Note: every value here is a machine-learned estimate of the named method's result; none was calculated or measured. Some random noise has been added.

The ML-predicted DFT-r2SCAN number for the segregation energy (energy change on moving the dopant from inside the semiconductor to its most stable interface site) of P substituting for Ge located at the Ge(111)/Zr₂Si (relaxed from COD 2310931) boundary (remark: an idealized interface) is -1.9 eV.
What does ML-predicted DFT-r2SCAN give for the interface segregation energy (referenced to the dopant inside the semiconductor, negative if the best interface site attracts it) of an interface between Pd₂Si and Ge(111) containing In at a site normally held by Ge (remark: an idealized interface)? about -1.32 eV.
ML-predicted DFT-r2SCAN | a single Bi atom replacing Ge at the plane of contact between a-TiZrO₄ and Ge(100) (remark: an idealized interface; a learned potential made the glass) | segregation energy (minimum dopant energy over interface sites minus its energy within the semiconductor) | -0.2 eV
In ML-predicted DFT-r2SCAN, the solute segregation energy (energy with the dopant at its preferred interface site less that with it in the semiconductor) associated with the Mg-on-Si substitution in the interfacial region of Y/Si(110) (remark: an idealized interface) is about -2.21 eV.
In ML-predicted DFT-r2SCAN, the segregation energy (final minus initial energy as the dopant leaves the semiconductor interior for the best interface site) associated with the Ta interstitial at the interface of Si(111) with an overlayer of CrGe (remark: an idealized interface) is -2.0 eV.
The predicted solute segregation energy (energy with the dopant at its preferred interface site less that with it in the semiconductor) for substitutional Zn at the boundary between SiGe(100) and a film of a-SrO (remark: an idealized interface; a learned potential made the glass), using ML-predicted DFT-r2SCAN, is -0.5 eV.
Next is the O interstitial at the plane of contact between HfGe₂ and Si(110) (remark: an idealized interface), where ML-predicted DFT-r2SCAN puts the segregation energy (energy change on moving the dopant from inside the semiconductor to its most stable interface site) at about -0.36 eV.
For a single N interstitial at the SiGe(100) face beneath a layer of Pt₂Si (remark: an idealized interface), ML-predicted DFT-r2SCAN gives the interface segregation energy (lowest-energy interface site minus semiconductor bulk site) as about -0.7 eV.
For an interface between Zr₃Si₂ (U3Si2 type) and Ge(110) containing an interstitial Mo atom (remark: an idealized interface), the best-site segregation energy expected from ML-predicted DFT-r2SCAN is -3.05 eV.
In the case of the B interstitial at the buried interface of AuSn-covered Si(110) (remark: an idealized interface), the dopant segregation energy (positive if the dopant prefers the semiconductor interior to every interface site) from ML-predicted DFT-r2SCAN is about -2.5 eV.
In the case of Te at a site normally held by Si sitting between the NbAl₃ (D022) film and the Si(100) surface (remark: an idealized interface), the dopant segregation energy from ML-predicted DFT-r2SCAN is about -1.5 eV.
